Approximate values from a learned model for known or invented materials (not simulated directly).

Formula; Method; Interfacial dipole shift [eV]
tetragonal yttrium disilicide (001)/monoclinic lanthanum tantalate (100) stack; ML-r2SCAN+rVV10; 1.71
cubic LaPd3(111)/monoclinic titanium trisulfide (001) stack, lattice match 2; ML-r2SCAN+rVV10; -1.63